Estimated by a model fitted to DFT

* Ir<sub>2</sub>P (110) (Fm-3m)/HfC (100) (Fm-3m): surrogate r2SCAN+rVV10 work of separation W<sub>sep</sub> 2.65 J/m^2
* C2/m Nb2Se(001) on P63/mmc SrAgP(10-12): surrogate r2SCAN+rVV10 (remark: this method failed a lab check: work of separation) work of separation W<sub>sep</sub> 1.01 J/m^2